1. monoclinic Pt3Y5 [C2/m, #12], V(Pt)^{0}, Pt-rich: ML-r2SCAN meta-GGA formation energy E_f 3.15 eV